{"compound": "C8H6N3LiO2", "space_group": "C2/c, monoclinic", "method": "ML-r2SCAN with spin–orbit coupling", "conduction-electron spin splitting [meV]": 0.0}
{"compound": "ordered Ga0.5In0.5As", "space_group": "P-4m2, tetragonal", "system": "As_i defect, at the chemical potential limit most favorable to the defect", "method": "ML-r2SCAN with HSE06 band edges", "remark": "further charges may be stable", "ΔE_f(q = +2) with the Fermi energy at the VBM [eV]": 2.58}
{"compound": "Y4RhSe2Mg", "space_group": "P2/m, monoclinic", "method": "ML-DFT (r2SCAN)", "reflectance at a wavelength of 550 nm [%]": 36.1}
{"compound": "ThSe", "space_group": "Pm-3m", "method": "ML-DFT (r2SCAN)", "reflectance at a wavelength of 450 nm [%]": 31.8}
{"compound": "Mn2Ni3Sn", "space_group": "C2/m", "method": "ML-DFT (r2SCAN)", "magnetization [T]": 0.158}
{"compound": "Zn6Pt3In2", "space_group": "C2/m, monoclinic", "method": "ML-DFT (r2SCAN)", "smallest principal Drude plasma energy ħω_p [eV]": 4.80}
{"compound": "KYGeTe3O10", "space_group": "C2/c, monoclinic", "method": "ML-DFT (r2SCAN)", "electron–LO-phonon coupling constant α_e": 4.7}
{"compound": "ErAu/Si (001) contact", "method": "ML-r2SCAN with HSE06 band edges", "remark": "this method failed a lab check; 4f levels left out", "p-type barrier height [eV]": 0.95}
{"compound": "Zr2Zn5", "space_group": "P4/mbm, tetragonal", "system": "V_Zr^× defect, Zr-rich", "method": "ML-DFT (r2SCAN)", "unrelaxed defect formation energy [eV]": 2.87}
{"compound": "Mn4Fe2Ge3O15", "space_group": "I41/amd, tetragonal", "method": "ML-DFT (r2SCAN)", "upper limit of the phonon spectrum [cm^-1]": 854}
{"compound": "K2VSe3", "space_group": "Cmcm, orthorhombic", "method": "ML-r2SCAN+rVV10 shifted to the HSE06 gap", "direct absorption onset at α = 1 μm⁻¹ [eV]": 1.55}
{"compound": "barium aluminate (BaAl2O4)", "space_group": "Cc, monoclinic", "method": "ML-DFT (r2SCAN)", "average sound speed v_avg [km/s]": 3.39}
{"compound": "LaZn2Si3", "space_group": "Cmcm, orthorhombic", "method": "ML-DFT (r2SCAN)", "worst-axis ρ_0λ [×10⁻¹⁶ Ω m²]": 54}
{"compound": "Yb5Ga2N2O2", "space_group": "P-6m2, hexagonal", "method": "ML-DFT (r2SCAN)", "crystal density [g/cc]": 10.1}
{"compound": "Rb2O2H2TeF4", "space_group": "Cmc21, orthorhombic", "method": "ML-DFT (r2SCAN)", "electronic polarizability [Å³ per formula unit]": 13.2}
{"compound": "ordered Na0.8Rb0.2H", "space_group": "R-3m, rhombohedral", "method": "ML-r2SCAN+rVV10", "estimated minimum direct band gap [eV]": 4.03}
{"compound": "Tl3ZrSb3S8", "space_group": "R-3m", "method": "ML-r2SCAN+rVV10 shifted to the HSE06 gap", "birefringence in the long-wavelength limit": 0.194}
{"compound": "InxGa1−xAs (x = 0.375)/Al0.375Ga0.625As0.3125P0.6875 heterojunction on a (110) GaAs substrate", "method": "ML-HSE06 with spin–orbit coupling", "estimated E_g(Al0.375Ga0.625As0.3125P0.6875) [eV]": 1.92}
{"compound": "Y6ZnSn3Se2", "space_group": "C2/m, monoclinic", "method": "ML-r2SCAN+rVV10", "optical absorption per unit volume of a small spherical particle in water between 700 and 1350 nm [μm²/μm³]": 7.48}
{"compound": "YMn2GaC", "space_group": "Cmcm, orthorhombic", "method": "ML-DFT (r2SCAN)", "universal elastic anisotropy index": 0.29}
{"compound": "ZnBeGaPN4", "space_group": "Pna21, orthorhombic", "method": "ML-DD-r2SCANH with spin-orbit coupling", "smallest vertical gap relative to the band gap E_g, both from DD-r2SCANH [eV]": 0.067}
{"compound": "Tl2ReF7", "space_group": "C2/c, monoclinic", "method": "ML-DFT (r2SCAN)", "valence band DOS mass [m_e]": 15.1}
{"compound": "Ti8Sn4AsPC2", "space_group": "P3m1, trigonal", "method": "ML-DFT (r2SCAN)", "ρλ product along the best axis [×10⁻¹⁶ Ω m²]": 12.3}
{"compound": "Ti2FeC2", "space_group": "P4/mbm, tetragonal", "method": "ML-DFT (r2SCAN)", "hyperbolic bandwidth [eV]": 0.000}
{"compound": "SrMnI4", "space_group": "I41/a, tetragonal", "method": "ML-r2SCAN+U+rVV10", "estimated minimum direct band gap [eV]": 3.55}
{"compound": "RbNa2CuS2", "space_group": "I4/mmm", "method": "ML-r2SCAN+rVV10", "estimated minimum direct band gap [eV]": 2.76}
{"compound": "Zr3Fe3IrCuAu", "space_group": "P-6, hexagonal", "method": "ML-DFT (r2SCAN)", "avg. Im ε_inter for λ from 800 to 2500 nm": 47.8}
{"compound": "TiCoAlN", "space_group": "P3m1, trigonal", "method": "ML-DFT (r2SCAN)", "ε_2 at 5 eV excluding the intraband (Drude) term": 9.7}
{"compound": "IrPSe", "space_group": "P21/c", "method": "ML-r2SCAN shifted to the HSE06 gap", "direct contribution to the absorption coefficient at 589 nm [per μm]": 0.6}
{"compound": "TlZrAsO6", "space_group": "P-31c, trigonal", "method": "ML-DFT (r2SCAN)", "atomization energy per atom [eV atom⁻¹]": 4.96}
{"compound": "interface between Pb (111) and HfSi2 (111)", "method": "ML-r2SCAN+rVV10", "interface spacing [Å]": 2.20}
{"compound": "Hf3V2Cr4B18", "space_group": "R3m, rhombohedral", "method": "ML-DFT (r2SCAN)", "smallest principal Drude plasma energy ħω_p [eV]": 2.12}